Estimates, from a fitted model

Columns: ML-estimated highest optical phonon frequency [wavenumbers]; ML-estimated bulk modulus [GPa]; ML-estimated Debye θ [kelvin]
Ir3Ta4Te16 is 214 44.1 167
ZnBr is 271 18.8 158
Hg2In5LiS8Te2 is 387 36.3 189
CdAg2O2 (space group P-3m1, #164) is 470 96 203
Sb2As is 184 43.2 223
Cs2GeP2 is 427 18.0 157
Ba6GaN5 is 608 49.4 211
Ce0.8La0.2O1.935 is 531 188 441
Rb2PtBr6 is 238 13.9 124
Pr0.3Ba0.7CdO3 is 668 101 311
CCoH2NaO5 is 2917 58 457
K2HfZnPdN4 is 826 74 326
CrI3O9 is 848 42.3 274
Ge2OS5 is 738 15.0 228
Al2ZnCO6 is 1380 150 657
Zr4GaC2S is 559 158 504